Calculated results with some random noise added

crystal	space group	system	functional	result
4H-SiC	-	Ge_Si-O_i complex	approximate HSE06	depth of the +1/0 level below the CBM 2.73 eV
wurtzite GaN	P63mc	Cd on the Ga site paired with a N vacancy	approximate HSE06	transition level below conduction band (+2/0) 2.63 eV
polar orthorhombic HfO2	-	1NN complex of the Ti-on-Hf substitution with C substituting for O	approximate HSE06	charge transition level (-2/-3) below the conduction band minimum 1.2 eV